cubic PtMg2 [Fm-3m] by ML-DFT (r2SCAN) => formation energy from the elements -0.73 eV atom⁻¹